Approximate values from a learned model for possibly hypothetical materials (not calculations):

formula	space group	method	shear modulus [GPa]
BiGa3Se6	P21/m	ML-r²SCAN+D4	14.2
AgLuTa<sub>2</sub>O<sub>8</sub>	Pbcn	ML-DFT (r2SCAN)	70
SrErF<sub>5</sub>	P2<sub>1</sub>/m	ML-r²SCAN+rVV10	41.6
TiCu<sub>2</sub>Mg	Fm-3m	ML-DFT (r2SCAN)	57